## AlInBiSbAs3 in P63/mmc
ML-r²SCAN results
product of electrical resistivity ρ and carrier mean free path λ: 30.3 ×10⁻¹⁶ Ω m²

## Cu$_9$Ni$_9$Ag$_4$Ge$_2$ in Pmma, no. 51
ML-r²SCAN results
product of electrical resistivity ρ and carrier mean free path λ: 13.4 ×10⁻¹⁶ Ω m²

## CrGeO$_4$ in P4mm, no. 99
ML-r²SCAN results
product of electrical resistivity ρ and carrier mean free path λ: 258 ×10⁻¹⁶ Ω m²

## BaEu$_3$Fe$_8$Si$_8$ in Cm, no. 8
ML-r²SCAN results
product of electrical resistivity ρ and carrier mean free path λ: 42.9 ×10⁻¹⁶ Ω m²

## ordered SrPt$_2$Si$_{0.5}$Ge$_{1.5}$ in Imm2, no. 44
ML-r²SCAN results
product of electrical resistivity ρ and carrier mean free path λ: 15.7 ×10⁻¹⁶ Ω m²

## Y$_4$PtGa$_3$ in Pmm2, no. 25
ML-r²SCAN results
product of electrical resistivity ρ and carrier mean free path λ: 23.0 ×10⁻¹⁶ Ω m²

## Zr$_6$Pd$_5$Au in C2/m, no. 12
ML-r²SCAN results
product of electrical resistivity ρ and carrier mean free path λ: 12.1 ×10⁻¹⁶ Ω m²

## ordered LaAu$_2$Ga$_{1.5}$Al$_{0.5}$ in P$\bar{4}$m2, no. 115
ML-r²SCAN results
product of electrical resistivity ρ and carrier mean free path λ: 13.5 ×10⁻¹⁶ Ω m²